Predictions of a model fitted to DFT for possibly hypothetical materials:

When amorphous zirconium tin oxynitride (Zr0.94Sn0.06O1.15N0.567) is calculated with ML-r²SCAN+rVV10 (remark: a learned potential made the glass), the Young's modulus is 148 GPa.

We ran ML-r²SCAN on NbCu3 (P63/mmc) (remark: without LO-TO splitting) and found that its top optical phonon is 251 cm-1.